Estimates for ideal, clean interfaces

tetragonal NbIr(101)/tetragonal Nb4O5(100) stack by surrogate r²SCAN+rVV10 -> ideal work of separation 4.17 J/m^2